Sr₃As₂O₈ (R-3m, #166) / ML-r²SCAN / estimated a_V (lowest direct gap): -5.8 eV
NaLaP₂S₆ (P-31c, #163) / ML-r²SCAN / band center of the strongest IR absorption: 560 cm^-1
Pb2ThO4 (I4/mmm) / ML-r2SCAN+U / magnetic moment: 0.00 Bohr magnetons per atom
Fd-3m ZnAl2O4(111) on Fddd Ag2SeO4(001) / ML-r2SCAN+rVV10 with HSE06 band edges / conduction band step from Ag₂SeO₄ to ZnAl₂O₄: 3.5 eV
NbZnP (Pnma) / ML-r²SCAN / universal anisotropic index: 0.3
Rb₂Sr₃Hf₃Sn₉Te₁₉ (P2₁, #4) / ML-r²SCAN / r2SCAN E_g w/o SOC: 0.8 eV
CuNi₃Mo₃Pt₂ (P6₃/mmc, #194) / ML-r²SCAN / imaginary part of the interband dielectric function at 5 eV: 9
Zn₃Co (Cmcm, #63) / ML-r²SCAN / largest local moment: 1.5 Bohr magnetons
inverse perovskite Sr₃GeO (Pnma, #62), (001) surface / ML-r2SCAN+rVV10 / estimated E_gap at the surface: 0.1 eV
CsTa₂₈Ga₁₆Bi₈ (P4/mmm, #123) / ML-r²SCAN / magnetic moment: 0.00 Bohr magnetons per atom
Ca₂LaGaGe₄Ir₃ (Pm, #6) / ML-r²SCAN / real part of the relative permittivity at 633 nm: -1
AgSb₄ (Cmcm, #63) / ML-r²SCAN / −ε′/ε″ (633 nm): 0.7
AlCdO₂Br (I4mm, #107) / ML-r2SCAN+D4 / mass density: 5.0 g/cm³
PHSeF₂ (P2₁/c, #14) / ML-r2SCAN+rVV10 / mass density: 3.0 g/cm³
NaLi7Tl2Te2S3 (I-4m2), neutral Tl vacancy / ML-r2SCAN+rVV10 / total magnetic moment difference (cell with one vacancy minus perfect cell): 0.01 Bohr magnetons
Mg2Pd9Au (P4/mmm) / ML-r²SCAN / reflectance (λ = 550 nm): 62 %
Y₁₂Ni₅Al (Immm, #71) / ML-r²SCAN / average imaginary part of the interband relative permittivity (800–2500 nm): 38
Mg₃TeSe₂ (Cc, #9) / ML-r2SCAN+rVV10 and r2SCAN / hole Fröhlich coupling constant: 1.5
WSbTe2Se2 (P-6m2), Sb vacancy, in the growth that favours it most / ML-r2SCAN+rVV10 with HSE06 band edges (remark: further charges may be stable) / ΔE_f(q = +1) with the Fermi energy at the VBM: 1.3 eV
NdFeSb₂ (C2/m, #12) / ML-r²SCAN (remark: 4f moments left out) / P(E_F): -3 %
HfMn2Pd (P4/mmm) / ML-r²SCAN / imaginary part of the interband dielectric function at 0.5 eV: 33
Hf2Fe3Al (P63/mmc) / ML-r²SCAN / CIE 1976 lightness: 80
Fe₈Ru₇PtF₄₈ (R-3, #148) / ML-r2SCAN+U / volume: 13 Å³ per atom
Li₂ZnGa₂Hg₃S₈ (P1, #1) / ML-r²SCAN / maximum thickness-shear-mode (TSM) coupling coefficient k²: 4 %